LiS8SbTh3 (C2/m) was studied in ML-DFT-r2SCAN, where its electronic permittivity by r2SCAN equals 6.96.
A P atom occupying a S lattice site in AsCu3S4 (I-42m) (at the defect's most favorable μ limit) was studied in ML-r2SCAN with HSE06 band edges (remark: further charges may be stable), where its formation energy with Fermi level in mid gap equals 1.92 eV.
Sn2Ge3AsSe8 (P-1) was studied in ML-GW (G₀W₀@r2SCAN), where its estimated band gap equals 1.28 eV.
CrNi14P (P4/mmm) was studied in ML-DFT-r2SCAN, where its formation energy equals -0.04 eV per atom.
Co2Er2Mg (Immm) was studied in ML-DFT-r2SCAN, where its formation energy equals -0.10 eV per atom.
the AsKO2 (11-1) surface (Cc) (from the bulk band edges) was studied in ML-DFT-HSE06, where its ionization potential equals 5.47 eV.
ZrIr3/6H-SiC (0001) was studied in ML-r2SCAN with HSE06 band edges (remark: this method failed a lab check), where its electron barrier equals 1.22 eV.
Cd3TeSe2 (Imm2) was studied in ML-DFT-r2SCAN, where its estimated band gap equals 0.93 eV.
a-Nb33Sc16Se51 was studied in ML-r2SCAN with HSE06's shift (remark: a learned potential made the glass; this method failed a lab check), where its estimated Tauc gap equals 2.20 eV.
Within ML-DFT-r2SCAN, La3Sc3Cu8Si3 (Pmmm) is found to have a bulk modulus of 89 GPa.
Within ML-HSE06 + SOC, InAs/AlAs0.875P0.125 on GaAs(001) (remark: this method failed a lab check) is found to have a hole barrier from the first layer into the second of 0.94 eV.
Within ML-PBEsol + SOC, AlCTa2 (P6_3/mmc) is found to have a resistivity at 300 K of 15.1 μΩ cm.
Within ML-HSE06 + SOC, the In0.6875Al0.25Ga0.0625As/In0.875Al0.125As0.9375P0.0625 heterojunction (substrate: AlAs0.25Sb0.75(001)) (remark: this method failed a lab check) is found to have a hole barrier from the first layer into the second of 0.00 eV.
Within ML-DFT-r2SCAN, the AlLi7Mg7P8 (100) surface (F-43m) is found to have an ionization potential of 4.10 eV.
Within ML-r2SCAN+rVV10, KO3P3 (Pmc2_1) (temperature: 300) is found to have a mean lattice thermal conductivity with one isotope of each element at 300 K by the Boltzmann equation in r2SCAN of 1.05 W/(m K).
amorphous Sb23As2Te50S25 was studied in ML-DFT-r2SCAN (remark: a learned potential made the glass), where its static dielectric constant equals 33.8.
Within an ML model of a learned potential, a-Sb23Ga22S55 is found to have a density of 3.98 g/cm³.
bilayer CrOCl was studied in ML-r2SCAN+rVV10 (remark: this method failed a lab check), where its work of separation equals 0.238 J/m².
NRh2Ti (P4/mmm) was studied in ML-DFT-r2SCAN, where its plasma frequency equals 5.17 eV.
Within ML-RPBE, the NYZr4 (001) surface (C2/c) is found to have an adsorption energy of N by RPBE of -3.03 eV.
Within ML-DFT-r2SCAN, the Cr3Zr–amorphous Al2O3 interface (remark: a learned potential made the glass) is found to have a unrelaxed work of separation of 2.98 J/m².
Within ML-r2SCAN+rVV10, Al2S8SiSr3 (I-4) (remark: without LO-TO splitting) is found to have a highest zone-center phonon frequency of 554 cm⁻¹.
Within ML-r2SCAN+rVV10, hexagonal Pd2Si (10-10) on top of cubic PbTe (110) (remark: this method failed a lab check) is found to have a work of separation of 1.30 J/m².
GaN3Sr3 (P6_3/m) was studied in ML-DFT-HSE06, where its electronic permittivity equals 5.50.